film of KCuO2(010) (Cmcm) on CuGaS2(101) (I-42d), coincidence cell 2 by ML-r²SCAN+rVV10 (remark: this method failed a lab check) → separation work 0.2 J/m^2
film of SrMnO3(100) (Pm-3m) on VTc(110) (Pm-3m) by ML-r²SCAN+rVV10 (remark: this method failed a lab check) → separation work 4.5 J/m^2
F-43m SiC(111)A on Pm-3m ScRh3(111) by ML-r²SCAN+rVV10 (remark: this method failed a lab check) → separation work 4.7 J/m^2
film of Cu2O(110) (Pn-3m) on YF3(111) (Pnma), coincidence cell 2 by ML-r²SCAN+rVV10 (remark: this method failed a lab check) → separation work 1.0 J/m^2